Estimates from a network trained on simulations for materials that may not exist (not calculations):

| Crystal | Symmetry | System | Theory | Remark | Result |
|---|---|---|---|---|---|
| amorphous Bi54Ga24Si15Pb7 oxide | - | - | ML-r²SCAN with HSE06's shift | a learned potential made the glass; this method failed a lab check | predicted Tauc gap 3.51 eV |
| double-layer NbTi2Te2 | - | - | ML-r²SCAN+rVV10 | this method failed a lab check | work of separation 0.396 J/m² |
| monoclinic Ge3MoO8 | C2/m, #12 | - | ML-HSE06 | - | electronic permittivity 4.69 |
| hexagonal Hf3CuN2 | P63/mmc, #194 | - | ML-r²SCAN | - | resistivity at 300 K 69 μΩ cm |
| orthorhombic phosphoric anhydride | Pnma, #62 | Li interstitial, in the growth regime where the defect forms most readily | ML-r²SCAN+rVV10 with HSE06 band edges | further charges may be stable | formation energy with Fermi level in mid gap 0.92 eV |
| trigonal AlRbGeO4 | P31c, #159 | - | ML-r²SCAN | - | mean electron effective mass 0.46 electron masses |
| P42/mnm IrO2(100) on R3m GeTe(11-20) | - | - | ML-r²SCAN+rVV10 | this method failed a lab check | work of separation 1.99 J/m² |
| orthorhombic AlSiCN(010) | Pmm2, #25 | - | ML-r²SCAN | - | ionization potential 4.31 eV |